At the ML-r2SCAN level, Ca5Sb3 on F-terminated diamond(001) shows a specific interface energy γ_i of -3.4 J m-2. At the ML-r2SCAN level, TiIr3 in contact with SiGe(110) shows a specific interface energy γ_i of 0.1 J m-2. At the ML-r2SCAN level, YRh5 in contact with InP(110) shows a specific interface energy γ_i of -1.4 J m-2. At the ML-r2SCAN level, HfB2 in contact with Cd2SeTe(110) shows a specific interface energy γ_i of 1.7 J m-2. According to ML-r2SCAN, Zr2Pd in contact with 4H-SiC(0001) has a specific interface energy γ_i of 1.0 J m-2. According to ML-r2SCAN, Hf5Ga3 in contact with Si(111), with segregated Pd has a specific interface energy γ_i of -0.1 J m-2. At the ML-r2SCAN level, Pd3Sn in contact with InAlAs2(110) shows a specific interface energy γ_i of 0.5 J m-2. At the ML-r2SCAN level, La4Rh3 in contact with 3C-SiC(110) shows a specific interface energy γ_i of 1.6 J m-2. According to ML-r2SCAN, ZrVSi in contact with InGaP2(110) has a specific interface energy γ_i of 0.0 J m-2. According to ML-r2SCAN, PtTe2 in contact with AlP(001) has a specific interface energy γ_i of 0.7 J m-2. According to ML-r2SCAN, ZrNi on ZnS(001) has a specific interface energy γ_i of -0.5 J m-2. At the ML-r2SCAN level, GdSi on ZnSe(110) shows a specific interface energy γ_i of -1.1 J m-2.